Estimates, from a fitted model

# ML-estimated shear modulus [GPa]; ML-estimated Vickers hardness [gigapascals]; ML-estimated formation enthalpy [eV per atom]
Ni2Be17 = 112 10.5 -0.14
TiCoNi = 72 8.7 -0.37
Ca6.2568Tb0.0632Al0.8W0.88 = 12.9 1.26 -0.04
Si2Sb2O = 17.2 4.09 -0.59
BaF0.1Pt0.9Si3 = 55 6.1 -0.67
Mg1.25Ca0.75Si0.49Sn0.5Bi0.01 = 37.8 3.63 -0.47
SrMgTi2O6 = 109 10.3 -3.37
BaDy2Al2O7 = 96 11.0 -3.66
Zr2GaNi2Sb (I-42d) = 69 7.3 -0.79
Ba2Ti = 7.4 0.76 0.10
SrAsRu (P6_3/mmc) = 35.9 4.09 -0.73
Ir0.21Ru0.79 = 197 3.78 -0.02
YPmCa4 (F-43m) = 11.0 0.77 -0.03
TaVMo = 68 5.1 -0.11
Al0.72Pt3.28 = 78 3.24 -0.48
Zn0.74Fe0.1728Ca0.0072Mg0.08Al1.99S4 = 35.4 4.22 -1.28